Machine-learning estimates for materials that may not exist (not simulated directly)

| Formula | Space group | Theory | Remark | Result |
|---|---|---|---|---|
| NbH2 on ZnO(0001) | - | ML-r2SCAN with HSE06 band edges | this method failed a lab check | Schottky barrier Φn -0.1 eV |
| rhombohedral GeNbO4 | No. 155 | ML-HSE06 hybrid DFT | - | predicted bandgap energy 2.9 eV |
| film of Au on Ga2AsP(110) | - | ML-r2SCAN meta-GGA | - | interfacial energy σ 0.6 J/m² |
| monoclinic AsNaNpO5 | No. 15 | ML-r2SCAN meta-GGA | - | effective mass of electrons 3 m0 |